Estimated by a model fitted to DFT

Task: estimate the ML-HSE06 result for W on Ga's site next to Y on Ga's site in zinc-blende GaAs (remark: shallow levels aren't counted).
Answer: charge transition level (+1/0) below the conduction band minimum 0.34 eV

Task: estimate the estimated HSE06 result for the Mg_Si-Zn_Si complex in 4H-SiC [P63mc] (remark: shallow levels aren't counted).
Answer: (0/-1) level measured from the valence band maximum 0.54 eV

Task: estimate the surrogate HSE06 result for Cl on O's site next to P on O's site in rutile GeO2 [P42/mnm] (remark: shallow levels aren't counted).
Answer: transition level for +2/+1 relative to the VBM 1.24 eV

Task: estimate the surrogate HSE06 result for aluminum in place of one hafnium atom paired with nickel substituting for hafnium in monoclinic HfO2 (remark: shallow levels aren't counted).
Answer: transition level above valence band (+1/0) 0.6 eV

Q: What does ML-predicted r2SCAN give for Be on the Ti site paired with a Ti vacancy in the -6 charge state in TiO2 (rutile)?
A: The long-range migration barrier is 1.42 eV.

Task: estimate the estimated HSE06 result for the 1NN complex of a single P atom replacing La with substitutional Ti on the La site in hexagonal La2O3.
Answer: complex binding energy, P_La(+2) + Ti_La(+1) → P_La–Ti_La(+3) 0.46 eV

Q: What does estimated HSE06 give for the first-neighbour pair formed by Be at an interstitial site and interstitial Ni in c-Si (remark: shallow levels aren't counted)?
A: The ε(+2/0) above the valence band maximum is 0.41 eV.

Task: estimate the ML-HSE06 result for the Ba_Zr-W_Zr pair in monoclinic ZrO2 [P21/c].
Answer: binding energy of the -1 complex 0.7 eV

Q: What does ML-predicted HSE06 give for a nearest-neighbor pair of interstitial hydrogen and aluminum on the silicon site in α-quartz SiO2 (remark: shallow levels aren't counted)?
A: The ε(0/-2) referenced to the valence band edge is 6.41 eV.

Task: estimate the estimated HSE06 result for substitutional As on the Ga site next to the H interstitial in InGaZnO4 [P2/m] (an ordered alloy) (remark: shallow levels aren't counted).
Answer: +3/+1 thermodynamic level (from VBM) 2.15 eV

Task: estimate the ML-estimated r2SCAN result for mobile interstitial S carrying total charge -2 in CaF2 (fluorite-type).
Answer: migration energy 1.1 eV

Q: What does ML-predicted r2SCAN give for Na(i)^+1 in GaP (zinc-blende)?
A: The kinetic barrier to long-range diffusion is 1 eV.

Q: What does surrogate HSE06 give for Cd on Zn's site next to interstitial Cu in wurtzite ZnO?
A: The energy gain upon Cd_Zn(0) + Cu_i(+2) → Cd_Zn–Cu_i(+2) is 0.16 eV.

Q: What does ML-HSE06 give for a complex of substitutional aluminum on the zinc sublattice and phosphorus replacing a zinc atom in zinc-blende ZnS?
A: The binding energy (positive if they attract) (Al_Zn(+1) + P_Zn(+1) → Al_Zn–P_Zn(+2)) is -0.24 eV.

Task: estimate the ML-estimated HSE06 result for the B_Al-Ni_i complex in wurtzite AlN [P63mc].
Answer: stabilization energy of the pair in B_Al(0) + Ni_i(+1) → B_Al–Ni_i(+1) 0.81 eV

Task: estimate the ML-predicted r2SCAN result for Ca_int(+2) in Cu2O [Pn-3m] (cuprite).
Answer: migration barrier 0.34 eV

Task: estimate the ML-r2SCAN result for Sn_i in the -1 charge state in SiGe [F-43m] (ordered zinc-blende).
Answer: energy barrier for diffusion (excluding formation) 1.07 eV

Q: What does estimated HSE06 give for a Nb_W substitution paired with substitutional selenium on the sulfur sublattice in tungstenite (WS2) [P63/mmc]?
A: The Fermi-level-dependent binding energy at the conduction band's bottom is -0.06 eV.

Q: What does ML-HSE06 give for the interstitial Mn atom carrying total charge +2 in bixbyite Sc2O3?
A: The migration barrier is 1.14 eV.

Task: estimate the surrogate HSE06 result for silicon replacing a hafnium atom beside iron replacing a zirconium atom in HfZrO4 [Pc] (an ordered alloy) (remark: shallow levels aren't counted).
Answer: -1/-2 level below the conduction band minimum 2.39 eV

Task: estimate the ML-estimated r2SCAN result for diffusing B interstitials, q = -1 in CdTe (zinc-blende).
Answer: activation energy for migration 0.77 eV

Q: What does ML-estimated HSE06 give for the 0 state of diffusing Mo interstitials in InP [F-43m] (zinc-blende)?
A: The migration enthalpy is 1.16 eV.

Q: What does surrogate HSE06 give for Ca on Si's site next to Ti on Si's site in β-Si3N4?
A: The binding energy (attraction positive) for Ca_Si(+1) + Ti_Si(0) → Ca_Si–Ti_Si(+1) is 0.48 eV.

Q: What does ML-predicted HSE06 give for the first-neighbour pair formed by Zn at a site normally held by Ge and Ag substituting for Ge in germanium?
A: The energy lowering upon pairing, Ag_Ge(0) + Zn_Ge(-2) → Ag_Ge–Zn_Ge(-2) is 0.58 eV.